Surrogate-model predictions (not first-principles results)

Within ML-r2SCAN+rVV10, RbB3O5 (space group No. 33) is found to have a formation energy per atom of -2.6 eV per atom.

HfPd3/zinc telluride (110) was studied in ML-r²SCAN, where its interfacial energy γ equals 1.1 J/m^2.

Within ML-r²SCAN, SrGeGa (space group No. 194) is found to have a plasma frequency ωp of 3.2 eV.

the (001) chalcopyrite GaAgTe2 surface (from the bulk band edges) was studied in ML-HSE06, where its ionization energy equals 5.2 eV.

Within ML-r²SCAN, Ce2GaNdO7 (space group No. 15) is found to have a CBM effective mass of 37 mₑ.

Within ML-r²SCAN, the (100) surface of Ta2Te5 (space group Pmm2) is found to have a specific surface energy of 0.1 J/m^2.

The (210) surface of LaPd4Te2 (space group P42/mnm) was studied in ML-r²SCAN, where its work function Φ equals 4.1 eV.

CdSnAs2 (space group I-42d) (at 300 K) was studied in ML-r2SCAN+rVV10, where its κL (isotopically pure) equals 8 W m-1 K-1.

MoCaSr4O8 (space group No. 12) was studied in ML-r2SCAN+U, where its formation energy per atom equals -2.9 eV per atom.

CoPtTe4 (2L) was studied in ML-r2SCAN+rVV10 (remark: this method failed a lab check), where its separation energy per unit area equals 0.72 J/m^2.

the (10-17) Sc4Zr3C6 surface (space group No. 166) was studied in ML-r²SCAN, where its specific surface energy equals 1.5 J/m^2.

Within ML-r2SCAN with HSE06's shift, a-Ge41S37Al22 (remark: a learned potential made the glass; this method failed a lab check) is found to have an estimated Tauc band gap of 1.4 eV.

Within ML-r²SCAN, Ti11Ta4Pt9 (space group P2/m) is found to have a plasma frequency ωp of 2.6 eV.

Within an ML model of a dielectric-dependent hybrid + SOC, the lanthanum scandate/yttrium indium oxide heterojunction on Ba0.5Pb0.5Hf0.25Sn0.75O3(001) (remark: this method failed a lab check) is found to have a VBM of LaScO3 relative to YInO3 of -0.1 eV.

Zn4Zr3Hf3Se16 (space group No. 198) was studied in ML-r2SCAN+rVV10, where its estimated band gap Eg equals 1.0 eV.

Within ML-r2SCAN+rVV10 with HSE06 band edges, ZnTi2O5(110) (Cmcm) covered by lithium chloride (100) is found to have a VBM of LiCl relative to ZnTi2O5 of -0.2 eV.

Within ML-r²SCAN, the (112) ordered Hf1.5Zr0.5As surface (space group No. 12) is found to have a specific surface energy of 1.6 J/m^2.

Within ML-HSE06, a S-on-Hg antisite (S_Hg) in ordered Mg0.75Hg0.25S (space group No. 31) (remark: further charges may be stable) is found to have an ε(0/+1) − Ev of 0.9 eV.

FeGa4Ba2F19 (space group No. 2) was studied in ML-r2SCAN+U and HSE06, where its static εr equals 8.

Within ML-r²SCAN, HfSbP4Se14 (space group No. 146) is found to have a shear modulus μ of 7 GPa.

Zr3As2P (space group No. 71) was studied in ML-r²SCAN, where its formation energy per atom equals -1.4 eV per atom.

Cd3SiO4F2 (space group Pnma) was studied in ML-r2SCAN+U and HSE06, where its ion-clamped dielectric constant equals 3.0.

Cu4SiP8 (space group No. 88) was studied in ML-r²SCAN, where its CBM effective mass equals 0.5 mₑ.

Ba4SrIn32Cu7 (space group P-31m) was studied in ML-r²SCAN, where its compression modulus equals 46 GPa.

Within an ML model of the study of a defect (r2SCAN+rVV10, against HSE06's band edges), B at an interstitial site (B_i) in ordered GeTe0.25Se0.75 (space group No. 160) (remark: further charges may be stable) is found to have a ΔHf of the defect at EF = E_VBM + Eg/2 in its most favorable growth limit of 2.7 eV.

Within ML-r²SCAN, IrRbAs (space group No. 62) is found to have a shear modulus μ of 15 GPa.

Within ML-HSE06, a P monovacancy (V_P) in chalcopyrite SnMgP2 (remark: further charges may be stable) is found to have an ε(-1/0) − Ev of 1.2 eV.

Within ML-r²SCAN, a-B2O3-MgO (40.8 mol% B2O3, balance MgO) (remark: a learned potential made the glass) is found to have a low-frequency dielectric constant of 6.4.

a thorium monotelluride (110)/titanium(10-10) stack was studied in ML-r2SCAN+rVV10 (remark: this method failed a lab check), where its work of separation per unit area equals 2.6 J/m^2.

The (10-11) surface of Y3Zn3Si2SbO14 (space group P321) (from the bulk band edges) was studied in ML-HSE06, where its ionization energy equals 8.0 eV.

Within ML-r²SCAN, the (013) Sn2Be3Mn5Sc3Ca2 surface (space group No. 74) is found to have a specific surface energy of 1.3 J/m^2.

Within ML-r²SCAN, (Gd,Zr)Ox-inserted amorphous SiO2/HfO2 (inserted cations: 75% Gd, 25% Zr) (remark: a learned potential made the glass; this method failed a lab check; the HfO2 is largely crystalline) is found to have a Vt shift of -0.35 V.